# Neural-network predictions for known or invented materials

ML-r2SCAN meta-GGA run on calcium nickel copper phosphide Ca2NiCuP2 (space group P-6m2), Cu_Ni–Ni_Cu double antisite, charge: 0 finished: energy required to interchange two atoms on nearby lattice sites = 0.03 eV
ML-HSE06 hybrid DFT run on potassium thallium lead chloride KTlPb2Cl6 (space group R3) finished: estimated VBM–CBM gap = 4.05 eV
ML-r2SCAN meta-GGA run on strontium copper silicide SrCu2Si (space group R-3m) finished: bulk modulus = 70 GPa
ML-r2SCAN with HSE06 band edges run on copper aluminum fluoride CuAlF5 (space group C2/c), Al-site Mg (Mg(Al)) (remark: further charges may be stable) finished: transition level ε(0/-) measured from the VBM = 2.32 eV
ML-r2SCAN+rVV10 run on orthorhombic FeAs2(001) deposited on cubic CrN(100) (remark: this method failed a lab check) finished: interfacial work of separation = 2.01 J m⁻²
ML-r2SCAN+rVV10 run on non-crystalline Al2O3-BaO (molar ratio 46:54) (remark: a learned potential made the glass) finished: Young modulus = 69 GPa
ML-HSE06+SOC run on InGaAs (43.75% In)/GaPSb (37.5% Sb) heterojunction on a (001) GaAs substrate (remark: this method failed a lab check) finished: barrier height for holes going from In0.4375Ga0.5625As to GaP0.625Sb0.375 = -0.11 eV
ML-r2SCAN+rVV10 run on barium magnesium zirconium oxide Ba2MgZr3O9 (space group P4/mmm) finished: effective mass of holes = 2.13 mₑ
ML-r2SCAN with HSE06 band edges run on AuPb2 on ZnO(10-10) (remark: this method failed a lab check) finished: electron barrier height = 0.01 eV
ML-r2SCAN meta-GGA run on Ag-Ga compound AgGa8 (space group I4/mmm), (213) facet finished: vacuum work function = 4.22 eV
ML-r2SCAN meta-GGA run on Al2Ge2O7 (space group C2/m) finished: static k value = 9.8
ML-HSE06 hybrid DFT run on Cu2ZnSr2Si2S8 (space group Pca21) finished: high-frequency dielectric constant ε∞ = 5.07
ML-r2SCAN meta-GGA run on amorphous W59Ba31N10 (remark: a learned potential made the glass) finished: energy of formation ΔEf = 0.20 eV per atom
ML-r2SCAN+rVV10 run on monolayer MoTe2 on PdTe2 finished: unrelaxed work of adhesion = 0.31 J m⁻²
ML-HSE06 hybrid DFT run on cesium aluminum cadmium bromide Cs7Al2Cd15Br43 (space group P31m) finished: high-frequency dielectric constant ε∞ = 3.30
ML-r2SCAN meta-GGA run on BaTi/a-SiO2 (remark: a learned potential made the glass) finished: unrelaxed W_sep = 2.69 J m⁻²